Surrogate-model predictions

ML-predicted r2SCAN+rVV10 predicts that a film of Pt(100) on MnPt(101) has a work of separation of 4.4 J/m2.